Estimates for ideal, clean interfaces

crystal	theory	remark	reversible work per unit area to separate the interface into two free surfaces [J/m^2]
V-terminated aluminium diboride-type VB₂(0001) with an Al₃Sc(111) overlayer	ML-predicted r2SCAN+rVV10	this method has passed no lab check, and failed one on pairs that react	4.12